Machine-learning estimates, not calculations

compound  method  remark  work of separation W<sub>sep</sub> [J m⁻²]
X<sub>1</sub>-La<sub>2</sub>SiO<sub>5</sub>(010) with a bcc Nb(100) overlayer  estimated r2SCAN+rVV10  this method failed a lab check: work of separation  1.39
cubic CsPbCl<sub>3</sub>(100) with a cubic RuS<sub>2</sub>(100) overlayer  estimated r2SCAN+rVV10  -  0.67
monoclinic Pd<sub>7</sub>Se<sub>2</sub>(10-1) with a cubic YMg(100) overlayer  estimated r2SCAN+rVV10  -  4.35
orthorhombic Ag<sub>2</sub>BaSnS<sub>4</sub>(001) with a cubic TaC(100) overlayer  estimated r2SCAN+rVV10  this method failed a lab check: work of separation  0.85
orthorhombic CaSO<sub>4</sub>(001) with a cubic CoSi<sub>2</sub>(111) overlayer  estimated r2SCAN+rVV10  this method failed a lab check: work of separation  0.39
cubic GaN(111)A with a monoclinic Pt<sub>3</sub>Si(11-1) overlayer  estimated r2SCAN+rVV10  this method failed a lab check: work of separation  3.48
cubic LiI(110) with a tetragonal Ba<sub>2</sub>PbO<sub>4</sub>(110) overlayer  estimated r2SCAN+rVV10  -  0.77
cubic KZnF<sub>3</sub>(100) with a cubic Ge(111) overlayer  estimated r2SCAN+rVV10  -  0.71
orthorhombic Pt<sub>3</sub>Ge<sub>2</sub>(100) with a tetragonal Y<sub>2</sub>BiO<sub>2</sub>(101) overlayer  estimated r2SCAN+rVV10  -  1.84
orthorhombic Co<sub>2</sub>Si(100) with a hexagonal WB<sub>2</sub>(0001) overlayer  estimated r2SCAN+rVV10  -  5.49
tetragonal Ba<sub>2</sub>PbO<sub>4</sub>(112) with a hexagonal Zr(10-11) overlayer  estimated r2SCAN+rVV10  this method failed a lab check: work of separation  4.04
orthorhombic KCuO<sub>2</sub>(010) with a bcc Nb(110) overlayer  estimated r2SCAN+rVV10  this method failed a lab check: work of separation  0.3